ML estimates for real and hypothetical materials (not simulated directly):

formula & symmetry & case & functional & result \\
\hline
hexagonal Hg5W18O54 & P-62m, no. 189 & - & ML-DFT-HSE06 & predicted band gap 0.00 eV \\
Fm-3m BaO(100)/Fd-3m Lu2Ti2O7(100) interface & - & - & ML-r²SCAN+rVV10 with HSE06 band edges & valence offset (film less substrate) 1.31 eV \\
cubic Ba4Be4Si19 & I-43m, no. 217 & (110) facet & an ML model of the study of adsorption in HSE06 (starting from r²SCAN's structures) & adsorption energy of N by HSE06 -1.06 eV \\
MgTe2O & P21 & (001) surface & ML-DFT-r2SCAN & surface energy 0.16 J/m2 \\